Learned estimates of DFT results for possibly hypothetical materials

With ML-r²SCAN+rVV10 with HSE06 band edges, we obtain for YTaO4(010) (M′-fergusonite type) with a CuAu(101) overlayer an electron injection barrier of 1.46 eV.

Calculations on Sb3Sn (121) [#59] with ML-RPBE yield a RPBE-calculated oxygen adsorption energy ΔE_O* of 0.92 eV.